Rough figures, taken from calculations and perturbed at random.

The approximate DFT (r2SCAN) functional places the free energy of segregation to grain boundaries for C dissolved in Pt at 700 K at about -0.46 eV.
As for Nb dissolved in Ni at 900 K, the free energy of segregation to grain boundaries with approximate DFT (r2SCAN) comes out at about -0.70 eV.
For B in Rh at 700 K, we find the approximate DFT (r2SCAN) free energy of segregation to grain boundaries to be -1.19 eV.
Evaluating the free energy of segregation to grain boundaries for Se dissolved in Mo at 750 K with approximate DFT (r2SCAN) gives about -1.47 eV.
The table lists the approximate DFT (r2SCAN) free energy of segregation to grain boundaries for Y dissolved in Al at 600 K as about -0.7 eV.
The free energy of segregation to grain boundaries that approximate DFT (r2SCAN) assigns to Be dissolved in Au at 800 K is -0.3 eV.
Checked the approximate DFT (r2SCAN) free energy of segregation to grain boundaries for Co dissolved in Ni at 400 K and got 0.02 eV.
Based on approximate DFT (r2SCAN), the free energy of segregation to grain boundaries for Mo dissolved in Pt at 700 K is estimated at about 0.0 eV.
